Estimated by a model fitted to DFT

Q: What does ML-predicted r²SCAN+rVV10 give for Bi₂Se₃(0001) on a BaTiF₆(11-20) substrate?
A: The interface separation energy is 0.18 J m-2.